{"formula": "Cl₆CsSrU", "sg": "#163", "xc": "ML-HSE06", "estimated VBM–CBM gap [eV]": 3.19}
{"formula": "SrGa2As2O7", "sg": "Pnma", "xc": "ML-r2SCAN", "static dielectric constant": 8.1}
{"formula": "Mg₂PtRh₈", "sg": "#12", "xc": "ML-r2SCAN", "estimated VBM–CBM gap [eV]": 0.00}
{"formula": "Ti₃C₂Cl₂ contact to monolayer MoSe₂", "xc": "ML-r2SCAN+rVV10", "Wad (unrelaxed) [J m⁻²]": 0.28}